the (001) monoclinic Cr₄GaNi₄O₁₆Sc₃ surface (space group P2, monoclinic) was studied in ML-r2SCAN, where its surface energy γ equals 1.55 J/m2.

the NiGe(001) (Pnma)/Sb₂TeSe₂(0001) (R3m) interface was studied in ML-r2SCAN+rVV10 with HSE06 band edges (remark: this method failed a lab check), where its barrier height ΦBn equals -0.22 eV.

NbV15Si8O56 (space group R3) was studied in ML-HSE06, where its estimated band-gap energy equals 3.78 eV.

monoclinic Li₂O₁₂Ta₂Tl₂W (space group P2₁/c, monoclinic) (at 300 K) was studied in ML-r2SCAN, where its κL (isotopically pure) equals 2.14 W/m-K.

Within ML-r2SCAN+rVV10, NiAl(110) on Ni2B(112) (CuAl2 structure) (remark: this method failed a lab check) is found to have a work of separation W_sep of 3.72 J/m2.

Rb4LuCu3F13 (space group P-1) was studied in ML-r2SCAN, where its bulk modulus B0 equals 42.9 GPa.

Within ML-HSE06, Y3AgGeS7 (space group P63) is found to have a high-frequency dielectric constant of 6.64.

Within ML-r2SCAN+rVV10, monoclinic K₂Ni₂Te₄U (space group C2/m, monoclinic) is found to have an estimated band-gap energy of 0.00 eV.